Estimates, from a fitted model

Columns: ML-estimated room-temperature thermal conductivity [W/(m K)]; ML-estimated heat of formation [eV/atom]; ML-estimated microhardness [GPa]; ML-estimated volume per atom [Å³]
CrN2, 56 -0.38 26.4 7.9
Tl3SbO3, 0.82 -1.0 1.27 21
HgIn₀.₅Al₁.₅Te₄, 0.81 -0.47 1.65 32
cubic Na₀.₄Li₀.₆H (Fm-3m, no. 225), 5.1 -0.37 0.98 10.8
Bi₂S₀.₀₅Te₀.₉₅Se₂, 0.82 -0.25 1.01 30
Ag₅Se₄, 1.65 -0.10 0.55 22
NaGdSn₂O₆, 3.60 -2.5 8.2 12.5
Ta₁.₉₄V₀.₀₆PdSe₆, 5.1 -0.71 2.12 22